In0.3125Ga0.6875P/AlAs0.6875Sb0.3125 on Al0.75Ga0.25As(001) / ML-HSE06+SOC (remark: this method failed a lab check) / ΔEc (AlAs0.6875Sb0.3125 relative to In0.3125Ga0.6875P): -0.17 eV